Values estimated by a neural network for materials that may not exist:

Au6Pd6In6Y3Sr5 in Cmmm
functional: ML-r2SCAN
ρ(300 K): 43 micro-ohm cm

RuMoErSi in F-43m
functional: ML-r2SCAN
plasma frequency: 2.1 eV

melt-quenched amorphous Fe58Co25B17
functional: ML-r2SCAN
remark: a learned potential made the glass; the modulus is about 15% above a fully relaxed glass's
elastic modulus: 170 GPa

MnB2 in P63/mmc
functional: ML-r2SCAN
ρ(300 K): 22 micro-ohm cm

amorphous Co62Zn38 oxide
functional: ML-r²SCAN+rVV10
remark: a learned potential made the glass
formation energy E_f: -1.6 eV atom⁻¹

glassy Te51Ge29W16Sn4
functional: ML-r2SCAN
remark: a learned potential made the glass
total dielectric constant (electronic + ionic): 24

Y5RhS4 in I4/mmm, (213) surface
functional: ML-r²SCAN+rVV10
electron work function: 2.8 eV

ZrSiGe in F-43m
functional: ML-r2SCAN
shear modulus: 47 GPa

largely disordered Cu3Al on amorphous SiO2
functional: ML-r2SCAN
remark: a learned potential made the glass
unrelaxed Wad: 0.6 J/m2

InS(100) covered by TiC(100)
functional: ML-r²SCAN+rVV10 with HSE06 band edges
remark: this method failed a lab check
electron injection barrier: 0.0 eV

glassy Si67Ga21Ge12
functional: ML-r²SCAN+D3
remark: a learned potential made the glass
energy of formation: -0.5 eV atom⁻¹

Fe2O3·5H2O in C2, (010) surface
functional: ML-r²SCAN+rVV10
surface formation energy: 0.5 J/m2

Nd2O2Se in P-3m1
functional: ML-r²SCAN and HSE06
static εr: 13

ZnCd3Ga2Ag2S8 in P-1, (010) surface, from the bulk band edges
functional: ML-HSE06
ionization potential: 6.6 eV

SmYCaGeO6 in P21/m
functional: ML-r²SCAN+rVV10
remark: 4f levels left out
predicted bandgap: 4.6 eV

In2Zn2MgO6 in C2221
functional: ML-r2SCAN
mh*: 2.5 m_e